Machine-learning estimates for possibly hypothetical materials (not calculations):

monoclinic Y2Hf3Ti4P9Pt21 [No. 10]; ML-DFT (r2SCAN); highest plasma frequency 2.65 eV
tetragonal La2AuPt3Ga4 [No. 139]; ML-DFT (r2SCAN); highest plasma frequency 5.15 eV
tetragonal HfZr2Pt9 [No. 123]; ML-DFT (r2SCAN); highest plasma frequency 2.01 eV
hexagonal Nb6FeRh3S16 [No. 182]; ML-DFT (r2SCAN); highest plasma frequency 1.35 eV
monoclinic Hf10C [No. 12]; ML-DFT (r2SCAN); highest plasma frequency 2.88 eV
orthorhombic La2Ti3V6Pt3Au [No. 40]; ML-DFT (r2SCAN); highest plasma frequency 1.97 eV
monoclinic MnCoTe4 [No. 12]; ML-r2SCAN+rVV10; highest plasma frequency 3.86 eV
tetragonal Sr2MgPd4P3 [No. 115]; ML-DFT (r2SCAN); highest plasma frequency 3.96 eV
tetragonal AuInAl [No. 129]; ML-DFT (r2SCAN); highest plasma frequency 7.53 eV
monoclinic Zr2MgGa3 [No. 8]; ML-DFT (r2SCAN); highest plasma frequency 3.68 eV
monoclinic Ba3La2SrTe6 [No. 12]; ML-r2SCAN+rVV10; highest plasma frequency 3.08 eV
tetragonal V2Pd9Sb [No. 123]; ML-DFT (r2SCAN); highest plasma frequency 3.03 eV
VCrS [Pm]; ML-DFT (r2SCAN); highest plasma frequency 2.42 eV
monoclinic La4Yb3Fe4Ge9 [No. 12]; ML-DFT (r2SCAN); highest plasma frequency 1.53 eV
tetragonal YHf2Mg3Zr6Zn16Cr4 [No. 107]; ML-DFT (r2SCAN); highest plasma frequency 2.67 eV
Rh4Ni8Cu [C2/m]; ML-DFT (r2SCAN); highest plasma frequency 4.74 eV
monoclinic Sc4Pd5Au [No. 12]; ML-DFT (r2SCAN); highest plasma frequency 4.32 eV
hexagonal Ba2Ni7Zn12 [No. 174]; ML-DFT (r2SCAN); highest plasma frequency 4.82 eV
trigonal Au25Si9 [No. 147]; ML-DFT (r2SCAN); highest plasma frequency 3.75 eV
rhombohedral CaAu3Si7 [No. 167]; ML-DFT (r2SCAN); highest plasma frequency 3.22 eV
orthorhombic CrNi2Ir2 [No. 71]; ML-DFT (r2SCAN); highest plasma frequency 5.07 eV
monoclinic CrPdGe3 [No. 10]; ML-DFT (r2SCAN); highest plasma frequency 3.67 eV
orthorhombic Cu2BiTe [No. 38]; ML-DFT (r2SCAN); highest plasma frequency 6.97 eV
tetragonal LaPdAs [No. 109]; ML-DFT (r2SCAN); highest plasma frequency 1.84 eV